{"formula": "LiMg₂InS₄", "sg": "P2/m", "xc": "ML-r²SCAN", "predicted band gap [eV]": 1.7}
{"formula": "WCr₂Al", "sg": "I4/mmm", "xc": "ML-r²SCAN", "plasma frequency [eV]": 2.3}